Learned estimates of DFT results for possibly hypothetical materials (not calculations):

With ML-r2SCAN shifted to the HSE06 gap, we obtain for CdYb(CN2)Cl2 (Cm) a direct absorption at 589 nm of 0.0 per μm.
Calculations on CsAgNaI3 (cesium silver sodium iodide) (Cmcm) with ML-r2SCAN+rVV10 yield a predicted band gap with spin-orbit coupling of 2.90 eV.
With ML-r2SCAN, we obtain for the Ti-Ga-Rh-Au compound Ti9Ga8Rh3Au6 (P-31m) an interband ε2 (1 eV) of 41.3.
With ML-r2SCAN, we obtain for NbFe2C3 (niobium iron carbide) (P63/mmc) a largest atomic moment of 2.04 μB.
With ML-r2SCAN, we obtain for W2TaSi (tungsten tantalum silicide) (Cmcm) a cohesive energy with spin-orbit coupling of 7.09 eV/atom.
Calculations on LiTe2 (lithium telluride) (Pnnm) with ML-r2SCAN+rVV10 yield an elastic constant (C12) of 22 GPa.
With ML-r2SCAN, we obtain for MnPd2Pt5 (Fmmm) a cohesive energy of 5.23 eV/atom.
Calculations on an Al(111)/B-terminated Mo2B(001) (CuAl2 type) stack with ML-r2SCAN+rVV10 yield a spacing of 1.55 Å.